Output of a DFT surrogate for known or invented materials (not calculations)

monoclinic AgCdGaTe$_{3}$ (Cm) was studied in ML-r²SCAN+rVV10 and r²SCAN, where its absolute value of the hydrostatic piezoelectric modulus d$_{h}$ equals 0.49 pC/N.

AlNbO4 (P21) was studied in ML-r²SCAN, where its absolute value of the hydrostatic piezoelectric modulus d$_{h}$ equals 2.56 pC/N.

orthorhombic MnWSO$_{6}$ (P2$_{1}$2$_{1}$2) was studied in ML-r²SCAN+U+rVV10 and HSE06, where its absolute value of the hydrostatic piezoelectric modulus d$_{h}$ equals 0.01 pC/N.

tetragonal Ca$_{3}$Be$_{5}$Sn$_{8}$As$_{16}$ (I$\bar{4}$) was studied in ML-r²SCAN, where its absolute value of the hydrostatic piezoelectric modulus d$_{h}$ equals 0.14 pC/N.

Li8TiSi10O26 (Cmc21) was studied in ML-r²SCAN, where its absolute value of the hydrostatic piezoelectric modulus d$_{h}$ equals 1.02 pC/N.

rhombohedral BaCaTeSe (R3m) was studied in ML-r²SCAN+rVV10 and r²SCAN, where its absolute value of the hydrostatic piezoelectric modulus d$_{h}$ equals 0.48 pC/N.

Within ML-r²SCAN, (H3O)NaWO4 (Pna21) is found to have an absolute value of the hydrostatic piezoelectric modulus d$_{h}$ of 5.40 pC/N.

rhombohedral Sr$_{7}$CaPd$_{2}$O$_{12}$ (R32) was studied in ML-r²SCAN, where its absolute value of the hydrostatic piezoelectric modulus d$_{h}$ equals 0.04 pC/N.

Within ML-r²SCAN, rhombohedral AgTaMoO$_{6}$ (R3) is found to have an absolute value of the hydrostatic piezoelectric modulus d$_{h}$ of 19.64 pC/N.

Within ML-r²SCAN+rVV10 and r²SCAN, BCu2InTe4 (I-4, tetragonal) is found to have an absolute value of the hydrostatic piezoelectric modulus d$_{h}$ of 0.07 pC/N.

Within ML-r²SCAN+rVV10 and r²SCAN, Mg2Si2As3P (C2) is found to have an absolute value of the hydrostatic piezoelectric modulus d$_{h}$ of 0.14 pC/N.

monoclinic Ti$_{2}$Ge$_{8}$Pb$_{12}$O$_{33}$ (Cm) was studied in ML-r²SCAN, where its absolute value of the hydrostatic piezoelectric modulus d$_{h}$ equals 12.22 pC/N.

Within ML-r²SCAN+rVV10 and r²SCAN, Zn3Te2S (Cc) is found to have an absolute value of the hydrostatic piezoelectric modulus d$_{h}$ of 0.32 pC/N.

Within ML-r²SCAN+rVV10 and r²SCAN, cubic Ag$_{3}$VS$_{4}$ (I$\bar{4}$3m) is found to have an absolute value of the hydrostatic piezoelectric modulus d$_{h}$ of 0.00 pC/N.

Within ML-r²SCAN, monoclinic Na$_{2}$Ca$_{3}$Ti$_{6}$Cd$_{2}$Hg$_{3}$P$_{14}$ (Cc) is found to have an absolute value of the hydrostatic piezoelectric modulus d$_{h}$ of 4.59 pC/N.

Within ML-r²SCAN+rVV10 and r²SCAN, trigonal Zn$_{5}$Hg$_{2}$Te$_{7}$ (P3) is found to have an absolute value of the hydrostatic piezoelectric modulus d$_{h}$ of 0.32 pC/N.

Within ML-r²SCAN, orthorhombic CuP$_{5}$ (Pna2$_{1}$) is found to have an absolute value of the hydrostatic piezoelectric modulus d$_{h}$ of 2.75 pC/N.

triclinic Ba$_{3}$Sr$_{2}$Hf$_{5}$Au$_{10}$Se$_{20}$ (P1) was studied in ML-r²SCAN+rVV10 and r²SCAN, where its absolute value of the hydrostatic piezoelectric modulus d$_{h}$ equals 1.77 pC/N.

Within ML-r²SCAN+rVV10 and r²SCAN, orthorhombic BaSnAsAuN$_{4}$ (I222) is found to have an absolute value of the hydrostatic piezoelectric modulus d$_{h}$ of 0.31 pC/N.

Within ML-r²SCAN, Mg4BeS5 (I-4) is found to have an absolute value of the hydrostatic piezoelectric modulus d$_{h}$ of 0.09 pC/N.

orthorhombic Ca$_{4}$As$_{2}$O$_{9}$ (I222) was studied in ML-r²SCAN+U+rVV10 and HSE06, where its absolute value of the hydrostatic piezoelectric modulus d$_{h}$ equals 0.14 pC/N.

orthorhombic SrAl$_{4}$O$_{7}$ (Pmn2$_{1}$) was studied in ML-r²SCAN, where its absolute value of the hydrostatic piezoelectric modulus d$_{h}$ equals 23.28 pC/N.

Ag2AlSbS4 (I-4) was studied in ML-r²SCAN, where its absolute value of the hydrostatic piezoelectric modulus d$_{h}$ equals 0.17 pC/N.

Within ML-r²SCAN, SrAg2GeS4 (I222) is found to have an absolute value of the hydrostatic piezoelectric modulus d$_{h}$ of 0.03 pC/N.